# Machine-learning estimates for known or invented materials

Ca<sub>3</sub>AlAs<sub>3</sub> [Pnma], vacancy on the As sublattice (V<sub>As</sub>), in the growth that favours it most by ML-r2SCAN with HSE06 band edges (remark: further charges may be stable) -> defect formation energy E^f for a mid-gap Fermi level 0.9 eV